Estimates, from a fitted model

Table. ML-estimated hardness [GPa].
WCo2Ge, 8.0
VYb2, 0.9
Ti0.85V0.15, 2.4
W2Si, 15
NbB1.94Rh0.06, 26
Bi3PbTl4 (space group I4/mcm), 0.56
Al8GdSn4, 3.3
Na4ZrO4, 3.3
ZrZnN2, 11
Na0.94K0.06, 0.12
Gd2.99Nd0.01Sc1.994Cr0.006Ga3O12 (space group Ia-3d), 12
Ti1.24Ni2Sn1.76, 6.2
Ru2Zn, 3.6
CsN8, 1.1
MnGaCu2 (space group Fm-3m), 2.6
Ag4S3, 0.61
TeRh3, 3.6
Ni6Sn5, 5.9
YGe2Au2, 2.3
DyRh3C, 4.2
Mn3Re7, 9
Ga4GeS4, 3.5
As0.9Sb0.1, 1.7
Ce0.4Nd0.6, 0.48
V0.9Ta0.1C, 32
Mn2Mg2As3, 3.3
Mn2Sm3Ge3, 4.8
Ti0.96W0.04C, 30
SrCu2P6H4O14 (space group Pnma), 4.7
ErCu2O2, 4.5
Ga(FeN)2, 9
PrCuGe2, 3.7